Values estimated by a neural network for known or invented materials (not first-principles results).

ML-r²SCAN with hybrid band edges predicts that a-LaTaO4/1L WS2 (remark: a learned potential made the glass; this method failed a lab check) has a band offset CBM(LaTaO4) − CBM(WS2) of 2.28 eV.

ML-r²SCAN with hybrid band edges gives a-B0.8Sc0.2O1.5/SiGe3 (remark: a learned potential made the glass; this method failed a lab check) a band offset CBM(B0.8Sc0.2O1.5) − CBM(SiGe3) of 3.79 eV.

ML-r²SCAN with hybrid band edges predicts that amorphous Y0.8Al0.2O1.29N0.14 on 4H-SiC (remark: a learned potential made the glass; this method failed a lab check) has a band offset CBM(Y0.8Al0.2O1.29N0.14) − CBM(4H-SiC) of 0.24 eV.

ML-r²SCAN with hybrid band edges predicts that a-Lu2O3/SiGe3 (remark: a learned potential made the glass; this method failed a lab check) has a band offset CBM(Lu2O3) − CBM(SiGe3) of 2.34 eV.